Surrogate-model predictions

| formula | symmetry | system | method | remark | result |
|---|---|---|---|---|---|
| 4H-SiC | P63mc | As on C's site next to interstitial Li | estimated HSE06 | - | reaction energy gain for As_C(+1) + Li_i(+1) → As_C–Li_i(+2) -0.23 eV |
| ferroelectric orthorhombic HfO2 | - | Lu on Hf's site next to interstitial Li | ML-estimated HSE06 | shallow levels aren't counted | transition level below conduction band (0/-2) 0.47 eV |
| θ-Al2O3 | - | complex of the Nb_Al substitutional defect and Cu at a site normally held by Al at nearest-neighbour separation | ML-HSE06 | - | binding energy, neutral complex from neutral partners 4.62 eV |
| monoclinic ZrO2 | - | nearest-neighbor pair of Sr at a Zr site and Ba replacing a Zr atom | estimated HSE06 | - | Fermi-level-dependent binding energy at the host's own trapped hole's level 0.5 eV |
| Ga2O3 | - | interstitial C atoms with charge +2, β-phase | ML-predicted HSE06 | - | activation energy for migration 1.38 eV |
| Hf0.5Zr0.5O2 in hafnia's polar orthorhombic form, with Hf and Zr in alternate (001) planes | - | Ag on Hf's site next to Y on Hf's site | estimated HSE06 | - | neutral binding energy 0.79 eV |
| Si | Fd-3m | interstitially diffusing W carrying total charge +2, diamond-cubic | surrogate r2SCAN | - | rate-limiting migration barrier 1.64 eV |